Please note that all values here are machine-learned estimates of the indicated method's results, not actual calculations or measurements. Some random noise has been added.

Note on Ru (0001) bonded to PbO (001) (litharge structure) with C at 0.13 monolayer coverage in between (remark: not checked against measurements): interfacial work of separation with ML-estimated r2SCAN meta-GGA is 0.5 J/m².
The ML-estimated HSE06 hybrid DFT result for the E_b (energy released on pairing) for neutral pair from neutral constituents of the P-Zr pair (P_O–Zr_i) in theta-Al2O3 is 4.8 eV.
Entry for C on Si's site next to interstitial Mn in zinc-blende SiGe (F-43m, an ordered alloy): ML-estimated HSE06 hybrid DFT binding energy (neutral defects, energy cost of separating the pair) = 1.0 eV.
Question: For the Zn (0001)/Ta$_{2}$C (01$\bar{1}$2) (anti-CdI2 structure) stack with Cl impurities at 1.1e15 cm⁻² between the layers (remark: not checked against measurements), what is the relaxed adhesion energy (work per area to split the interface, minimized over which surface keeps the impurity) in ML-estimated r2SCAN meta-GGA? Answer: 0.1 J/m².
For the complex formed by sodium at the germanium position and strontium at the germanium position in zinc-blende SiGe (ordered alloy phase), ML-estimated HSE06 hybrid DFT gives the Eb for neutral pair from neutral constituents (positive if bound) as 3.1 eV.
With exchange and correlation described by ML-estimated r2SCAN meta-GGA, the interface segregation energy (lowest-energy interface site minus semiconductor bulk site) for Sb occupying one Si site at the interface of Si (111) with an overlayer of Li (bcc) (remark: an idealized interface) is -1.9 eV.
Note on the Cr$_{3}$Si (A15)/SiGe (110) interface with the Co_i defect (remark: an idealized interface): segregation energy with ML-estimated r2SCAN meta-GGA is -2.8 eV.
